ML-r2SCAN predicts that TlGaAl₂O₆ [C2/c] has a me* of 0.38 m0.
ML-r2SCAN+U gives CaAlNi(AsO₄)₂(OH)·H₂O [P1] a me* of 0.49 m0.
ML-r2SCAN+rVV10 gives C17H14Ir2O [P-1] a me* of 5.2 m0.
ML-r2SCAN+rVV10 predicts that C₂₀H₂₀AgF₆P₄Sb [I-4] has a me* of 3.8 m0.
ML-r2SCAN gives Ba₅MgBiBrO₇ [C2/c] a me* of 1.80 m0.
ML-r2SCAN+rVV10 predicts that C21H30AgF6Sb [R3] has a me* of 3.7 m0.
ML-HSE06 with spin-orbit coupling where it matters, over all directions predicts that InPO4 [I-4] has a me* of 0.57 m0.
ML-r2SCAN+rVV10 gives tellurium(VI) fluoride [R-3] a me* of 0.97 m0.
ML-r2SCAN+U+rVV10 gives CoVBr₆ [C2/m] a me* of 3.9 m0.
ML-r2SCAN predicts that La₄Cu₆MgS₁₀ [P-1] has a me* of 1.34 m0.
ML-r2SCAN+U gives CoMn₃O₈ [R-3m] a me* of 2.07 m0.
ML-r2SCAN+rVV10 gives RbBiAsS4 [Amm2] a me* of 0.79 m0.
ML-r2SCAN predicts that ZrTiIr2As2 [Pm] has a me* of 0.177 m0.
ML-r2SCAN+rVV10 gives CeO₂(SeO₃) [P2₁/m] a me* of 42 m0.
ML-r2SCAN+rVV10 gives Na₃Li₂Hg₅Cl₁₅ [Cm] a me* of 0.57 m0.
ML-r2SCAN predicts that CdScF₅ [C2/c] has a me* of 0.66 m0.